# Predictions of a model fitted to DFT for materials that may not exist (not calculations)

Within ML-r2SCAN, the (1 1 0) surface plane of Ba₅Sb₂O₁₁ in C2/c, #15 is found to have a surface energy per unit area of 0.85 J/m2.